Machine-learning estimates, not calculations

LaH2(110) [Fm-3m]/RuO2(100) [P42/mnm] stack / surrogate r²SCAN+rVV10 / ideal work of separation: 3.74 J m⁻²
Ta(111) [Im-3m]/Rh2P(110) [Fm-3m] stack / surrogate r²SCAN+rVV10 / ideal work of separation: 4.73 J m⁻²
Zn(0001)/rock salt-type VC(110) stack / surrogate r²SCAN+rVV10 (remark: this method has passed no lab check, and failed one on pairs that react) / ideal work of separation: 2.66 J m⁻²
I4mm Pb2ZrTiO6(110) [perovskite (100)] on R-3m RbErO2(0001) / surrogate r²SCAN+rVV10 / ideal work of separation: 0.41 J m⁻²
Fm-3m Ag(111) on Pm-3n Mo3Ga(100) / surrogate r²SCAN+rVV10 / ideal work of separation: 2.78 J m⁻²
Ir(100) [Fm-3m]/ZrC(100) [Fm-3m] stack / surrogate r²SCAN+rVV10 / ideal work of separation: 3.85 J m⁻²
Cr5B3(112) [I4/mcm]/MgB2(0001) [P6/mmm] stack / surrogate r²SCAN+rVV10 / ideal work of separation: 5.93 J m⁻²
Fdd2 Y3Ge5(001) on I4/mmm Ba3In2O6(001) / surrogate r²SCAN+rVV10 (remark: this method failed a lab check: work of separation) / ideal work of separation: 0.72 J m⁻²